# Output of a DFT surrogate for materials that may not exist (not first-principles results)

formula & method & remark & interface separation energy [J/m²] \\
\hline
tetragonal molybdenum dioxide (100)/cubic magnesium oxide (100) & ML-r²SCAN+rVV10 & this method failed a lab check & 0.57 \\
hexagonal rhenium (0001)/cubic boron nitride (110) & ML-r²SCAN+rVV10 & this method failed a lab check & 2.48 \\
cubic AuZn (100)/orthorhombic zinc orthostannate (010) [spinel (110)] & ML-r²SCAN+rVV10 & this method failed a lab check & 2.32 \\
rhombohedral bismuth selenide (0001)/cubic molybdenum (110), coincidence cell 3 & ML-r²SCAN+rVV10 & this method failed a lab check & 2.33 \\
cubic hafnium nitride (100)/cubic cadmium oxide (100) & ML-r²SCAN+rVV10 & this method failed a lab check & 2.65 \\
orthorhombic zirconium digermanide (010)/cubic indium phosphide (100), coincidence cell 2 & ML-r²SCAN+rVV10 & this method failed a lab check & 2.15 \\
orthorhombic calcium titanate (100)/rhombohedral Bi₄Te₃ (101̄1) & ML-r²SCAN+rVV10 & this method failed a lab check & 0.43 \\
cubic CuAu₃ (111)/hexagonal tungsten carbide (101̄1), coincidence cell 3 & ML-r²SCAN+rVV10 & this method failed a lab check & 3.25 \\
tetragonal magnesium fluoride (100)/orthorhombic silicon diselenide (010), coincidence cell 2 & ML-r²SCAN+rVV10 & this method failed a lab check & 0.17 \\
monoclinic bismuth scandate (010)/cubic hafnium oxide (110) & ML-r²SCAN+rVV10 & this method failed a lab check & 2.10 \\
cubic sodium (110)/cubic PaIr₃ (111) & ML-r²SCAN+rVV10 & this method failed a lab check & 1.53 \\
Fm-3m HfN(100) on Fd-3m Ge(100) & ML-r²SCAN+rVV10 & this method failed a lab check & 1.96 \\